Estimates, from a fitted model

ML-estimated Debye temperature θ_D [K]:
BaMg5Sb4, 250